Surrogate-model predictions

crystal & symmetry & case & method & remark & result \\
\hline
zinc-blende GaAs & F-43m & Ag on Ga's site next to In on Ga's site & ML-predicted HSE06 & - & binding energy (positive if they attract) (Ag_Ga(0) + In_Ga(0) → Ag_Ga–In_Ga(0)) 0.01 eV \\
α-quartz GeO2 & P3121 & Cu on Ge's site next to S on O's site & ML-predicted HSE06 & shallow levels aren't counted & transition level below conduction band (-2/-3) 0.91 eV \\
c-In$_2$O$_3$ & - & $\mathrm{Ca_{In}}$-$\mathrm{V_{O}}$ & surrogate HSE06 & - & binding energy (positive if they attract) (Ca_In(-1) + v_O(+2) → Ca_In–v_O(+1)) 1.02 eV \\
Ge & - & $\mathrm{As_{Ge}}$-$\mathrm{Cr_{i}}$ & ML-estimated HSE06 & - & binding energy (positive if they attract) (As_Ge(+1) + Cr_i(+1) → As_Ge–Cr_i(+2)) -0.18 eV \\
Si & - & $\mathrm{Pd_{Si}}$-$\mathrm{Cu_{i}}$ & surrogate HSE06 & shallow levels aren't counted & transition level above valence band (0/-1) 0.85 eV \\
hafnium oxide HfO$_2$ & Pca2$_1$ & In hopping between interstitial positions, polar orthorhombic, +3 charge state & ML-r2SCAN & - & migration barrier 2.14 eV \\
gallium phosphide GaP & - & $\mathrm{F_{P}}$-$\mathrm{Re_{Ga}}$ & ML-predicted HSE06 & - & binding energy (positive if they attract) (F_P(0) + Re_Ga(-1) → F_P–Re_Ga(-1)) 1.07 eV \\
beta-Ga$_2$O$_3$ & C2/m & $\mathrm{Mo_{Ga}}$-$\mathrm{Ga_{i}}$ & ML-estimated HSE06 & shallow levels aren't counted & transition level above valence band (+4/+3) 1.75 eV \\
anatase O$_2$Ti & - & $\mathrm{Y_{Ti}}$-$\mathrm{Li_{i}}$ & ML-predicted HSE06 & - & binding energy (positive if they attract) (Y_Ti(-1) + Li_i(+1) → Y_Ti–Li_i(0)) 0.04 eV \\
indium gallium zinc oxide InGaZnO$_4$ & P2/m & $\mathrm{Si_{Ga}}$-$\mathrm{Cr_{i}}$, ordered alloy phase & ML-HSE06 & - & binding energy (positive if they attract) (Si_Ga(+1) + Cr_i(+2) → Si_Ga–Cr_i(+3)) -0.59 eV \\
4H-CSi & P6$_3$mc & $\mathrm{Sb_{Si}}$-$\mathrm{K_{i}}$ & ML-predicted HSE06 & - & binding energy (positive if they attract) (between neutral defects) 0.09 eV \\
HfSiO4 & I41/amd & Ti on Hf's site next to interstitial N & ML-estimated HSE06 & shallow levels aren't counted & transition level above valence band (-3/-4) 7.13 eV \\